Estimated by a model fitted to DFT

Task: estimate the surrogate HSE06 result for strontium in place of one silicon atom paired with a K_i interstitial in alpha-quartz SiO2 [P3221] (remark: shallow levels aren't counted).
Answer: transition level below conduction band (0/-1) 5.34 eV

Task: estimate the ML-estimated HSE06 result for Mn on Ga's site next to Te on O's site in β-Ga2O3 (remark: shallow levels aren't counted).
Answer: charge transition level (+4/+3) below the conduction band minimum 3.34 eV

Q: What does ML-estimated HSE06 give for a nearest-neighbor pair of a cobalt atom at an interstitial site and a zinc atom occupying a tin site in rutile SnO2 [P42/mnm] (remark: shallow levels aren't counted)?
A: The charge transition level (+1/0) below the conduction band minimum is 1.24 eV.

Task: estimate the ML-estimated HSE06 result for substitutional Be on the Zr site with substitutional Y on the Zr site as its nearest neighbour in monoclinic ZrO2 [P21/c] (remark: shallow levels aren't counted).
Answer: E_C − ε(+1/0) 4.5 eV